Estimated by a model fitted to DFT

| Formula | Symmetry | Case | Method | Remark | Result |
|---|---|---|---|---|---|
| alpha-Al2O3 | R-3c | In_Al substitution paired with Mg at an Al site | estimated HSE06 | - | binding energy (attraction positive) for In_Al(0) + Mg_Al(0) → In_Al–Mg_Al(0) 0.16 eV |
| baddeleyite (ZrO2) | - | La_Zr-Li_i complex | estimated HSE06 | - | complex binding energy for total charge -2 0.11 eV |
| orthorhombic Si2N2O | - | Cl on N's site next to Cl on N's site | estimated HSE06 | - | binding energy of the -2 complex 0.75 eV |
| rutile SnO2 | - | C in interstitial configuration with charge -2 | ML-estimated r2SCAN | - | diffusion barrier 1.46 eV |
| β-Si3N4 | - | Ge on Si's site next to Zr on Si's site | ML-predicted HSE06 | shallow levels aren't counted | transition level above valence band (0/-2) 4.39 eV |
| Cu2O | - | Sb atom at an interstitial site in the +1 charge state, cuprite | ML-predicted r2SCAN | - | long-range migration barrier 0.5 eV |
| zinc-blende AlAs | - | Ga-on-As substitution directly beside substitutional O on the As site | surrogate HSE06 | - | binding energy of the pair in charge state -3 -0.22 eV |
| low quartz (SiO2) | - | extra, interstitial Na atom beside Sc at a Si site | ML-predicted HSE06 | - | binding energy evaluated at the valence band's top 0.29 eV |
| 2H-WS2 | P63/mmc | Mg on W's site next to Ti on W's site | surrogate HSE06 | shallow levels aren't counted | transition level above valence band (-1/-2) 0.79 eV |
| wurtzite GaN | P63mc | Re substituting for Ga and the S-on-N substitution on neighbouring sites | ML-estimated HSE06 | - | binding energy for E_F pinned at the valence band's top -1.95 eV |
| monoclinic HfO2 | - | carbon at an oxygen site next to a potassium atom at an interstitial site | ML-predicted HSE06 | shallow levels aren't counted | transition level below conduction band (+5/+4) 3.1 eV |
| cubic GaAs | - | Sc-on-Ga substitution as a nearest neighbour of an interstitial H atom | ML-HSE06 | shallow levels aren't counted | +1/-1 charge-state transition energy above the VBM 0.87 eV |
| zinc-blende SiGe | F-43m | F on the Ge sublattice and Sc at a site normally held by Ge on neighbouring sites, an ordered alloy | ML-estimated HSE06 | shallow levels aren't counted | 0/-1 ionization level above the VBM 0.95 eV |
| CuAu-I ordered InGaAs2 | P-4m2 | Si occupying one Ga site adjacent to O substituting for As, an ordered alloy | ML-HSE06 | - | equilibrium binding energy at the valence band's top -0.07 eV |
| Y2O3 | Ia-3 | -4 state of Ba substituting Y and migrating via a Y vacancy, bixbyite | estimated r2SCAN | - | migration barrier 2.7 eV |
| bixbyite In2O3 | - | single Be atom replacing In and the V_In defect side by side | surrogate HSE06 | shallow levels aren't counted | location of ε(+1/0) above the valence band edge 1.1 eV |
| anatase (TiO2) | - | Sn substituting for Ti adjacent to F on the O sublattice | estimated HSE06 | - | charge-neutral pair binding energy -0.03 eV |
| silicon | - | Mn_i interstitial beside an Al_Si substitution | estimated HSE06 | - | fixed-charge binding energy (q = 0) 0.73 eV |
| CdTe | - | Ge interstitial in the +1 charge state, zinc-blende | ML-predicted HSE06 | - | migration enthalpy 0.7 eV |
| bulk 2H-MoS2 | - | Ga on S's site next to Li on Mo's site | ML-predicted HSE06 | - | binding energy (positive if they attract) (Fermi level at mid-gap) 1.89 eV |
| wurtzite AlN | - | Ta_Al substitutional defect with Ca on the Al sublattice as its nearest neighbour | ML-predicted HSE06 | shallow levels aren't counted | (0/-1) level measured from the valence band maximum 4.88 eV |
| diamond | - | one Ge atom in place of a host C atom in the first coordination shell of an extra N atom between lattice sites | ML-estimated HSE06 | - | charge-conserving binding energy for Ge_C(0) + N_i(0) → Ge_C–N_i(0) 0.1 eV |
| Hf0.5Zr0.5O2 in hafnia's polar orthorhombic form, with Hf and Zr in alternate (001) planes | - | In_Hf-Si_Zr pair | ML-HSE06 | shallow levels aren't counted | transition level above valence band (+1/0) 0.68 eV |
| bixbyite Sc2O3 | - | substitutional W on the Sc site paired with the Sb-on-Sc substitution at nearest-neighbour distance | estimated HSE06 | shallow levels aren't counted | transition level above valence band (+5/+4) 1.71 eV |